Importantly, the ML-estimated a lattice parameter of Ba3LuBi3O9 (P63cm) is 0.793 nm. In Na3Tl3Cr2F12 the ML-estimated ionization energy is 5.43 eV at room temperature.